Machine-learning estimates, not calculations

ML-r²SCAN+rVV10 run on P63/mmc Ru (0001)/R-3m RbLaS2 (0001) (remark: this method failed a lab check: work of separation) finished: work of interfacial separation = 0.35 J/m2
ML-r²SCAN+rVV10 run on Ccce AuSn4 (010)/Pnma Ni2Si (101) finished: work of interfacial separation = 2.06 J/m2